Output of a DFT surrogate for known or invented materials (not first-principles results).

a-ZrBLaOxNy (Zr:B:La = 50:45:5, O:N = 50:50) / ML-r2SCAN with HSE06's shift (remark: a learned potential made the glass; this method failed a lab check) / estimated optical band gap (Tauc) 3.4 eV
Cl28Fe2FrLa7 (P2_13, no. 198), at 300 K / ML-r2SCAN+U+rVV10 / lattice thermal conductivity without isotope scattering 0.5 W/m-K
B4Ti3Zn (P-6m2, no. 187), (10-10)-oriented surface / ML-r2SCAN / γ_surf 2.7 J/m²
Ir2La3Si4 (C2/m, no. 12) / ML-r2SCAN / modulus of rigidity (G) 50 GPa